A fitted model's guesses.

formula, space group, theory, total (electronic + ionic) dielectric constant
Pb5RaS6, C2/m, ML-r²SCAN and r²SCAN+rVV10, 119
MgTb2BaO5, Pnma, ML-r²SCANh, 18.6
wurtz-stannite CdLi2GeO4, -, ML-DFT-r2SCAN, 7.3
Sc2SiTe5O15, Cm, ML-DFT-r2SCAN, 16.1
Ga4GeSe4, I-4, ML-HSEsol, 11.1
Sb2As2OSe2S3, P-1, ML-DFT-r2SCAN, 24.4
Ca4HfZr3Si4O20, P-1, ML-PBE0, 17.6
K3AuO2, R-3c, ML-DFT-r2SCAN, 7.2
MnBi2S4, I4mm, ML-r²SCAN and r²SCAN+rVV10, 68
Sn2ZnSiSe2S2, Fmm2, ML-DFT-r2SCAN, 28.0
CuBiF5, C2/c, ML-r²SCAN and HSE06, 12.9
VTlF6, R-3, ML-r²SCAN and HSE06, 11.5
InV3F18, P-3c1, ML-r²SCAN and r²SCAN+rVV10, 5.95
Pb2PSe4Cl, Fmmm, ML-DFT-r2SCAN, 37.8
AgKO, Cmce, ML-DFT-r2SCAN, 6.9
Cs2Cd2TePt2, I4, ML-r²SCAN and r²SCAN+rVV10, 12.9
VMg2CaO4, R-3m, ML-r²SCAN+U and HSE06, 10.3
Mg2CuLiTe3, Cmcm, ML-r²SCAN and HSE06, 12.4
GaMg2Ge2P5, C222_1, ML-r²SCAN and r²SCAN+rVV10, 10.7
CrInTeO6, P-1, "ML-r²SCAN+U, with HSE06's ε∞", 11.2
Ga4BaSe7, Pc, ML-r²SCAN and r²SCAN+rVV10, 13.6
AgNO3, R3m, ML-DFT-r2SCAN, 7.4
Yb2NiF8, C2/m, ML-r²SCAN+U and HSE06, 7.7
MoGaO3, R3m, "ML-r²SCAN+U, with HSE06's ε∞", 10.7